Task: estimate the ML-r2SCAN with HSE06 band edges result for P_Si in Dy3CuSiS7 (space group P63) (in the growth that favours it most) (remark: further charges may be stable).
Answer: formation energy ΔEf with the Fermi level at the center of the bandgap 0.29 eV

Q: What does ML-r2SCAN+U give for BaMgNiF7 (space group P21/c)?
A: The hole mass is 11.9 m_e.

Q: What does ML-DFT-r2SCAN give for YNi4Ca2 (space group I4/mcm)?
A: The estimated electronic band gap is 0.00 eV.

Task: estimate the ML-r2SCAN+rVV10 with HSE06 band edges result for the TiAl3 (101) [I4/mmm]/Rb2TeCl6 (100) [Fm-3m] contact (remark: this method failed a lab check).
Answer: φBn 1.00 eV

Task: estimate the ML-DFT-r2SCAN result for Hf3AlZn4NiAu4 (space group Cm).
Answer: ħω_p 3.39 eV

Task: estimate the ML-DFT-r2SCAN result for V_U^{0} in USeB4 (space group Pbam) (U-rich).
Answer: formation energy 4.07 eV

Task: estimate the ML-DFT-r2SCAN result for U4Co4GaIr (space group P4/m).
Answer: B0 143 GPa

Task: estimate the ML-DFT-r2SCAN result for Co4HgGe6S7 (space group R3m).
Answer: hole mass 0.93 m_e

Q: What does ML-r2SCAN+rVV10 give for Imm2 SrSi6N8(010) on Fddd Sc2Te3(001) (remark: this method failed a lab check)?
A: The work of separation W_sep is 1.06 J m-2.

Task: estimate the ML-r2SCAN+rVV10 result for the (01-12) surface of ZnGa3As3Te (space group R3m).
Answer: valence band maximum below the vacuum level 5.20 eV

Q: What does ML-r2SCAN+rVV10 give for the RbHoS2 (11-20) [R-3m]/Zn3Mo2O9 (001) [P21/m] interface (remark: this method failed a lab check)?
A: The work of separation W_sep is 0.93 J m-2.

Q: What does ML-DFT-HSE06 give for KSi3O4S3 (space group P-1)?
A: The estimated electronic band gap is 3.99 eV.